Estimated by a model fitted to DFT

Within ML-r²SCAN+rVV10, cubic Li (110) covered by W (110) [Pm-3n] is found to have an ideal work of separation (W_sep) of 2.44 J m⁻². Within ML-r²SCAN+rVV10, tetragonal MgH2 (100) covered by tetragonal SnO (001) is found to have an ideal work of separation (W_sep) of 0.16 J m⁻². Within ML-r²SCAN+rVV10, cubic GaSb (110) covered by hexagonal C (0001) (remark: this method failed a lab check: work of separation) is found to have an ideal work of separation (W_sep) of 0.23 J m⁻². orthorhombic SrSn (010) covered by hexagonal ZrNi3 (0001) was studied in ML-r²SCAN+rVV10, where its ideal work of separation (W_sep) equals 1.75 J m⁻². Within ML-r²SCAN+rVV10, cubic CuBr (111)A covered by rhombohedral Pt3Te4 (0001) (remark: this method failed a lab check: work of separation) is found to have an ideal work of separation (W_sep) of 0.64 J m⁻². Within ML-r²SCAN+rVV10, tetragonal Sn (101) covered by hexagonal Pt2B (0001) is found to have an ideal work of separation (W_sep) of 2.66 J m⁻². Within ML-r²SCAN+rVV10, Tl(0001) on N-ended TaN(0001) (tungsten carbide structure) (remark: this method has passed no lab check, and failed one on pairs that react) is found to have a separation work of 1.61 J m⁻². F-43m ThNiSn(110) on Pnma SrSnO3(001) was studied in ML-r²SCAN+rVV10, where its ideal work of separation (W_sep) equals 2.46 J m⁻².